Q: What does ML-r2SCAN+U give for CeMn2SnO6 (space group R3)?
A: The m_h* is 5.3 m0.

Q: What does ML-r2SCAN with hybrid band edges give for Be0.5Ti0.5O0.91N0.39/4H-SiC (remark: a learned potential made the glass; this method failed a lab check)?
A: The conduction-edge offset (Be0.5Ti0.5O0.91N0.39 relative to 4H-SiC) is -0.54 eV.

Q: What does an ML model of a learned potential give for melt-quenched amorphous S5Sb18Te77?
A: The mass density is 5.92 g/cm³.

Q: What does ML-r2SCAN+rVV10 give for amorphous Al52Si24Hf14La10 oxide (remark: a learned potential made the glass)?
A: The ΔE_form is -3.29 eV per atom.

Q: What does ML-r2SCAN+U+rVV10 give for Ce6ZrCu2Ni2O18 (space group P1)?
A: The B_0 is 164 GPa.

Q: What does ML-r2SCAN+rVV10 give for melt-quenched amorphous Si0.53La0.47O1.765 (remark: a learned potential made the glass)?
A: The Young's modulus of elasticity is 76 GPa.

Task: estimate the ML-r2SCAN+rVV10 result for Cs2InTe7As2Au (space group Fddd).
Answer: modulus of rigidity (G) 7.1 GPa

Q: What does ML-HSE06 give for TiTe5 (space group Cmcm)?
A: The estimated band gap E_g is 0.00 eV.